Estimates from a network trained on simulations for possibly hypothetical materials (not simulated directly).

ML-r2SCAN meta-GGA gives Ca₃Ag₅Mo₄Pt₃ [#216] an electronic DOS at the Fermi energy of 0.532 per eV per atom.
ML-r2SCAN meta-GGA predicts that U3Ni3Pd3Rh8Pb10 [P-62m] has an electronic density of states at the Fermi level N(E_F) of 0.60 per eV per atom.
ML-r2SCAN meta-GGA gives AgMg₂GaSe₄ [#121] a maximum longitudinal piezoelectric coefficient d_33* of 4.3 pC/N.
ML-r2SCAN meta-GGA predicts that YBi₂InO₆ [#14] has a gap to the next-higher conduction band of 0.16 eV.
ML-r2SCAN+rVV10 predicts that Ta₂C(011̄1) [P3̄m1] with a Ta₂C(0001) [P3̄m1] overlayer has a ΔΦ (film relative to the substrate) of 0.48 eV.
ML-r2SCAN+U predicts that MgTmCo₄O₇ [#1] has a splitting between the top valence band and the next same-spin band of 0.050 eV.
ML-r2SCAN meta-GGA gives V3Cr2Fe3Ir2Rh2 [R-3m] a C_abs/V of a small sphere in water (700–1350 nm) of 2.98 μm²/μm³.
ML-HSE06 hybrid DFT gives a Pd_O center in dimagnesium silicate (Mg₂SiO₄) [#74] (remark: further charges may be stable) an E_c − ε(0/1-) of 1.92 eV.
ML-r2SCAN+U gives Ca₂Ti₄Mn₂Be₂Cu₃O₁₇ [#2] an estimated direct gap E_g^dir of 0.99 eV.
ML-r2SCAN meta-GGA predicts that Tl₂Ge₂O₇ [#2] has a vibrational Helmholtz energy A_vib at 1000 K of -250 meV/atom.
ML-r2SCAN meta-GGA gives La₃MgAlS₇ [#173] a cohesive energy per atom of 5.33 eV atom⁻¹.
ML-r2SCAN meta-GGA gives tricalcium tungstate (Ca₃WO₆) [#148] (T = 300 K) an isochoric volumetric heat capacity of 2.32 MJ/(m³ K).
ML-r2SCAN meta-GGA predicts that Y₈Si₇Ge₈BIr₁₆ [#186] has a ρλ product along the best axis of 27.7 ×10⁻¹⁶ Ω m².
ML-r2SCAN meta-GGA gives the (100) surface of TaFe3 [Pm-3m] a directionally averaged tensile surface stress of 2.36 N/m.
ML-r2SCAN meta-GGA predicts that Y2N [I41/amd] has an optical dielectric constant (real part, 633 nm) of 0.5.
ML-r2SCAN meta-GGA gives Sc₄Ni₅Ir [#12] a perceptual lightness L* of 77.5.